Estimates for ideal, clean interfaces

Calculations on a Fm-3m Yb(111)/R-3m LiPb(10-11) junction with ML-estimated r²SCAN+rVV10 yield a work of separation per unit area of 1.67 J/m2.
Calculations on a Fm-3m LaH2(111)/P42/mnm Ti2N(110) junction with ML-estimated r²SCAN+rVV10 yield a work of separation per unit area of 2.02 J/m2.
With ML-estimated r²SCAN+rVV10, we obtain for an Im-3m Ta(110)/P63/mmc Hf2S(0001) junction a work of separation per unit area of 4.17 J/m2.
Calculations on a Pm-3m YMg(110)/Fm-3m Al(111) junction with ML-estimated r²SCAN+rVV10 yield a work of separation per unit area of 2.18 J/m2.
With ML-estimated r²SCAN+rVV10, we obtain for a Pm-3m ScPt(110)/Pnnm In4Te3(010) junction (remark: this method failed a lab check: work of separation) a work of separation per unit area of 0.83 J/m2.
Calculations on La(111) on a Ti-terminated 211 MAX-type Ti2GaC(0001) substrate with ML-estimated r²SCAN+rVV10 (remark: this method has passed no lab check, and failed one on pairs that react) yield an interface separation energy of 2.76 J/m2.
Calculations on a Fm-3m CaF2(110)/P63/mmc LiO(11-20) junction with ML-estimated r²SCAN+rVV10 yield a work of separation per unit area of 1.1 J/m2.
With ML-estimated r²SCAN+rVV10, we obtain for Fm-3m Ca(111) on Fm-3m Co2MnAl(110) a work of separation per unit area of 2.22 J/m2.
With ML-estimated r²SCAN+rVV10, we obtain for Fm-3m HfC(100) on Fm-3m Mg2Sn(110) (remark: this method failed a lab check: work of separation) a work of separation per unit area of 1.36 J/m2.
With ML-estimated r²SCAN+rVV10, we obtain for TiAl(101) on a C49-type HfSi2(101) substrate (remark: this method has passed no lab check, and failed one on pairs that react) an interface separation energy of 3.08 J/m2.
Calculations on P4/mmm TiAl(101) on P312 SrGeTeO6(0001) with ML-estimated r²SCAN+rVV10 (remark: this method failed a lab check: work of separation) yield a work of separation per unit area of 0.47 J/m2.
With ML-estimated r²SCAN+rVV10, we obtain for Hf(0001) on a rhombohedral trifluoride-type AlF3(10−10) substrate (remark: this method failed a lab check: a work of adhesion's change between two substrates) an interface separation energy of 1.71 J/m2.